Estimated by a model fitted to DFT

With surrogate r2SCAN+rVV10, we obtain for tricalcium tungstate (001)/potassium nickel trifluoride (100) a work of separation of 2.1 J/m². With surrogate r2SCAN+rVV10, we obtain for a film of vanadium(110) on 4H-type silicon carbide (11−20) (remark: this method failed its lab check) a work of separation of 4.7 J/m². Calculations on tungsten monoboride (001)/cobalt distannide (101) with surrogate r2SCAN+rVV10 yield a work of separation of 2.4 J/m². With surrogate r2SCAN+rVV10, we obtain for silver subfluoride (01-11)/InGaSb2(100) [zincblende (110)] (remark: this method failed a lab check: work of separation) a work of separation of 1.2 J/m². Calculations on dititanium carbide (100)/lithium orthoniobate (100) with surrogate r2SCAN+rVV10 (remark: this method failed a lab check: work of separation) yield a work of separation of 2.5 J/m². Calculations on Ba3SnO(110)/ZrMo2(100) with surrogate r2SCAN+rVV10 yield a work of separation of 1.7 J/m². Calculations on barium oxide (100)/indium sulfide (001) with surrogate r2SCAN+rVV10 yield a work of separation of 0.9 J/m². Calculations on a film of molybdenum(110) on potassium bromide (001) with surrogate r2SCAN+rVV10 (remark: this method failed a lab check: a work of adhesion's change between two substrates) yield a work of separation of 0.5 J/m². Calculations on Pnma CaH2(001) on Pmn21 Cu2ZnSiS4(010) with surrogate r2SCAN+rVV10 yield a work of separation of 1 J/m². With surrogate r2SCAN+rVV10, we obtain for platinum tetrafluoride (100)/molybdenum diselenide (0001) a work of separation of 0.6 J/m². With surrogate r2SCAN+rVV10, we obtain for nickel chloride (0001)/tellurium dioxide (110) a work of separation of 0.2 J/m². Calculations on C2/m NbTe2(20-1) on R-3m Bi4Se3(0001) with surrogate r2SCAN+rVV10 yield a work of separation of 0.4 J/m². With surrogate r2SCAN+rVV10, we obtain for P21/m Nb2Se3(10-1) on P213 RuSi(100) (remark: this method failed a lab check: work of separation) a work of separation of 1.3 J/m². Calculations on SrSn2As2(0001)/AuSn(10-10) with surrogate r2SCAN+rVV10 yield a work of separation of 0.7 J/m². With surrogate r2SCAN+rVV10, we obtain for Pnma PdGe(011) on Pnma MoO3(100) (remark: this method failed a lab check: work of separation) a work of separation of 0.7 J/m². With surrogate r2SCAN+rVV10, we obtain for zirconium diboride (10-11)/xenon(110) (remark: this method failed a lab check: work of separation) a work of separation of 0.3 J/m². Calculations on Ti3Ge(101)/argon(111) with surrogate r2SCAN+rVV10 (remark: this method failed a lab check: work of separation) yield a work of separation of 0.2 J/m². Calculations on ditantalum silicide (101)/Ti2GaN(0001) with surrogate r2SCAN+rVV10 yield a work of separation of 4.4 J/m². With surrogate r2SCAN+rVV10, we obtain for potassium niobate (010)/cubic lead titanate (110) a work of separation of 2.5 J/m². With surrogate r2SCAN+rVV10, we obtain for trivanadium silicide (100)/silver oxide (100) (remark: this method failed a lab check: work of separation) a work of separation of 4.6 J/m². With surrogate r2SCAN+rVV10, we obtain for Cu(001) on GeO2(0001) (quartz structure) (remark: this method failed a lab check: a work of adhesion's change between two substrates) a work of separation of 0.5 J/m². With surrogate r2SCAN+rVV10, we obtain for vanadium aluminum carbide (0001)/Pt3Ge(101) a work of separation of 5.4 J/m². With surrogate r2SCAN+rVV10, we obtain for I4/mmm TiH2(112) on Pnma SrTa2O6(100) (remark: this method failed a lab check: work of separation) a work of separation of 1.5 J/m². With surrogate r2SCAN+rVV10, we obtain for tungsten carbide (11-20)/thorium(100) a work of separation of 3.7 J/m².